A fitted model's guesses for known or invented materials (not simulated directly).

Compound & Symmetry & Case & Method & Remark & Result \\
\hline
orthorhombic Be$_3$ZnSe$_4$ & Pmn2$_1$ & Br dopant on a Se site & ML-r²SCAN+rVV10 with HSE06 band edges & further charges may be stable & donor level (+1/0) above E$_v$ 3.29 eV \\
junction between AlGaAs (Al fraction 0.625) and SiGe (Ge fraction 0.1875) on Ge(110) & - & - & ML-HSE06 with spin–orbit coupling & this method failed a lab check & conduction band offset of Si$_{0.8125}$Ge$_{0.1875}$ with respect to Al$_{0.625}$Ga$_{0.375}$As -0.54 eV \\